Machine-learning estimates, not calculations

When the Al_Zr-P_O complex in monoclinic ZrO2 is calculated with ML-predicted HSE06 (remark: shallow levels aren't counted), the thermodynamic +6/+4 level above the valence band is 1.38 eV.
We ran surrogate HSE06 on the K_W-Mo_W pair in tungstenite (WS2) (P63/mmc) (remark: shallow levels aren't counted) and found that its thermodynamic charge transition level (-1/-2) from the valence band is 0.82 eV.
We ran ML-predicted HSE06 on the Hf-on-In substitution and the S-on-O substitution side by side in cubic In2O3 (remark: shallow levels aren't counted) and found that its transition level above valence band (+7/+5) is 0.52 eV.
We ran estimated HSE06 on an In atom occupying a Ga site next to K at a Ga site in wurtzite GaN (remark: shallow levels aren't counted) and found that its +1/0 level relative to the VBM is 0.36 eV.
When a defect pair of a Zr dopant on a Ga site and the vanadium interstitial in β-gallium oxide is calculated with ML-estimated HSE06 (remark: shallow levels aren't counted), the (4+/3+) thermodynamic transition level above the valence band edge is 1.59 eV.
When a complex of a Ba atom occupying a Si site and Mn in place of one Zr atom in ZrSiO4 (I41/amd) is calculated with ML-HSE06 (remark: shallow levels aren't counted), the location of ε(+2/+1) above the valence band edge is 0.51 eV.
When a complex of a C atom occupying a Ca site and an O atom occupying a F site in fluorite CaF2 is calculated with estimated HSE06 (remark: shallow levels aren't counted), the thermodynamic -4/-5 level above the valence band is 8.57 eV.
When Ti-site As paired with a vanadium interstitial defect in rutile titania is calculated with estimated HSE06 (remark: shallow levels aren't counted), the transition level above valence band (+1/0) is 2.69 eV.
We ran estimated HSE06 on a vacancy of B next to interstitial F in hexagonal BN (remark: shallow levels aren't counted) and found that its (0/-1) level measured from the valence band maximum is 2.36 eV.
We ran ML-predicted HSE06 on Be substituting for Ga paired with a Re atom occupying a Ga site in cubic GaP (remark: shallow levels aren't counted) and found that its transition level above valence band (+1/0) is 0.7 eV.
We ran surrogate HSE06 on Na occupying one Cu site and one Ge atom in place of a host Cu atom side by side in cuprite Cu2O (remark: shallow levels aren't counted) and found that its +1/0 charge-state transition energy above the VBM is 1.57 eV.
When Mo at a site normally held by Al adjacent to a single Sn atom replacing Al in corundum (Al2O3) is calculated with ML-estimated HSE06 (remark: shallow levels aren't counted), the 0/-1 level, VBM-referenced is 5.7 eV.
We ran estimated HSE06 on interstitial copper beside tellurium on the oxygen site in cubic Y2O3 (Ia-3) (remark: shallow levels aren't counted) and found that its thermodynamic charge transition level (+4/+3) from the valence band is 0.97 eV.
When an extra H atom between lattice sites paired with Co at an interstitial site at nearest-neighbour distance in diamond cubic Si is calculated with ML-estimated HSE06 (remark: shallow levels aren't counted), the position of the +2/0 level above the VBM is 0.06 eV.
When a lithium atom occupying a hafnium site paired with molybdenum substituting for hafnium in monoclinic HfO2 is calculated with ML-predicted HSE06 (remark: shallow levels aren't counted), the transition level above valence band (+2/+1) is 0.71 eV.
We ran ML-estimated HSE06 on B on the Si sublattice directly beside the C_O substitutional defect in zircon-type HfSiO4 (remark: shallow levels aren't counted) and found that its (0/-1) level measured from the valence band maximum is 4.01 eV.